Estimated by a model fitted to DFT

{"compound": "alpha-quartz SiO2", "space_group": "P3221", "system": "Mg on Si's site next to Te on O's site", "method": "ML-estimated HSE06", "complex binding energy for Mg_Si^{+} + Te_O^{2+} → (Mg_Si-Te_O)^{3+} (positive means attraction) [eV]": 6.85}
{"compound": "wurtzite ZnO", "space_group": "P63mc", "system": "As on O's site next to Mg on Zn's site", "method": "ML-HSE06", "complex binding energy for As_O^{2+} + Mg_Zn^{0} → (As_O-Mg_Zn)^{2+} (positive means attraction) [eV]": 0.14}
{"compound": "zinc-blende GaSb", "system": "phosphorus substituting for antimony adjacent to vanadium in an interstitial position", "method": "estimated HSE06", "complex binding energy for E_F at midgap (positive means attraction) [eV]": 0.19}
{"compound": "C", "space_group": "Fd-3m", "system": "phosphorus–lithium defect pair (P_C–Li_i)", "method": "ML-predicted HSE06", "complex binding energy for E_F at the CBM (positive means attraction) [eV]": 2.37}
{"compound": "4H-SiC", "space_group": "P63mc", "system": "interstitial Cr next to interstitial N", "method": "estimated HSE06", "complex binding energy for Cr_i^{+} + N_i^{-} → (Cr_i-N_i)^{0} (positive means attraction) [eV]": 2.22}
{"compound": "monoclinic Ga2O3", "system": "bromine–vacancy defect pair (BrO–VO)", "method": "ML-predicted HSE06", "complex binding energy for neutral defects (positive means attraction) [eV]": 0.3}
{"compound": "CuAu-I ordered In0.5Ga0.5As", "system": "iodine–oxygen defect pair (I_As–O_i), alloy in an ordered configuration", "method": "surrogate HSE06", "complex binding energy for E_F at the CBM (positive means attraction) [eV]": 0.02}
{"compound": "monoclinic HfO2", "space_group": "P21/c", "system": "carbon–nickel defect pair (C_i–Ni_i)", "method": "ML-predicted HSE06", "complex binding energy for E_F at the CBM (positive means attraction) [eV]": 0.71}
{"compound": "ordered Hf0.5Zr0.5O2", "space_group": "Pc", "system": "strontium–vacancy defect pair (SrHf–VHf), alloy in an ordered configuration", "method": "estimated HSE06", "complex binding energy for E_F at midgap (positive means attraction) [eV]": -0.71}
{"compound": "θ-Al2O3", "space_group": "C2/m", "system": "Ca on Al's site next to N on O's site", "method": "ML-HSE06", "complex binding energy for Ca_Al^{-} + N_O^{0} → (Ca_Al-N_O)^{-} (positive means attraction) [eV]": -0.04}
{"compound": "β-Si3N4", "system": "magnesium–yttrium defect pair (MgSi–YSi)", "method": "ML-estimated HSE06", "complex binding energy for Mg_Si^{2-} + Y_Si^{-} → (Mg_Si-Y_Si)^{3-} (positive means attraction) [eV]": -1.22}
{"compound": "rutile TiO2", "system": "aluminum–chlorine defect pair (AlTi–ClO)", "method": "ML-predicted HSE06", "complex binding energy for Fermi level at the host's own trapped hole's level (positive means attraction) [eV]": 0.54}
{"compound": "2H-AlN", "system": "silver–carbon defect pair (AgAl–CN)", "method": "ML-HSE06", "complex binding energy for Ag_Al^{2-} + C_N^{-} → (Ag_Al-C_N)^{3-} (positive means attraction) [eV]": -1.29}
{"compound": "HfSiO4", "space_group": "I41/amd", "system": "Mg on Si's site next to interstitial C", "method": "ML-HSE06", "complex binding energy for Mg_Si^{2-} + C_i^{2+} → (Mg_Si-C_i)^{0} (positive means attraction) [eV]": 2.74}
{"compound": "ceria (CeO2)", "space_group": "Fm-3m", "system": "selenium–zirconium defect pair (SeO–ZrCe)", "method": "surrogate HSE06", "complex binding energy for Se_O^{4+} + Zr_Ce^{0} → (Se_O-Zr_Ce)^{4+} (positive means attraction) [eV]": 1.03}
{"compound": "cubic GaAs", "system": "beryllium–zirconium defect pair (BeGa–ZrGa)", "method": "estimated HSE06", "complex binding energy for E_F at the CBM (positive means attraction) [eV]": 0.31}
{"compound": "rhombohedral LaAlO3", "space_group": "R-3c", "system": "Si on Al's site next to interstitial Mn", "method": "ML-predicted HSE06", "complex binding energy for Si_Al^{+} + Mn_i^{3+} → (Si_Al-Mn_i)^{4+} (positive means attraction) [eV]": -0.22}
{"compound": "α-SnO", "space_group": "P4/nmm", "system": "boron–beryllium defect pair (BSn–BeSn)", "method": "ML-predicted HSE06", "complex binding energy for E_F at the CBM (positive means attraction) [eV]": 0.27}
{"compound": "wurtzite GaN", "space_group": "P63mc", "system": "chlorine–sodium defect pair (Cl_N–Na_i)", "method": "ML-predicted HSE06", "complex binding energy for Cl_N^{2+} + Na_i^{+} → (Cl_N-Na_i)^{3+} (positive means attraction) [eV]": -0.86}
{"compound": "diamond cubic Si", "system": "fluorine in an interstitial position adjacent to vanadium in an interstitial position", "method": "surrogate HSE06", "complex binding energy for F_i^{-} + vanadium_i^{+} → (F_i-vanadium_i)^{0} (positive means attraction) [eV]": 1.31}
{"compound": "alpha-Ge", "system": "bismuth–zinc defect pair (BiGe–ZnGe)", "method": "ML-estimated HSE06", "complex binding energy for E_F at midgap (positive means attraction) [eV]": 0.8}
{"compound": "rutile GeO2", "space_group": "P42/mnm", "system": "aluminum substituting for germanium adjacent to vanadium in an interstitial position", "method": "ML-predicted HSE06", "complex binding energy for Al_Ge^{-} + vanadium_i^{2+} → (Al_Ge-vanadium_i)^{+} (positive means attraction) [eV]": 1.12}
{"compound": "monoclinic ZrO2", "space_group": "P21/c", "system": "Mg on Zr's site next to interstitial O", "method": "ML-predicted HSE06", "complex binding energy for neutral defects (positive means attraction) [eV]": 1.25}
{"compound": "wurtzite BeO", "space_group": "P63mc", "system": "La on Be's site next to Zn on Be's site", "method": "ML-predicted HSE06", "complex binding energy for La_Be^{-} + Zn_Be^{0} → (La_Be-Zn_Be)^{-} (positive means attraction) [eV]": 1.58}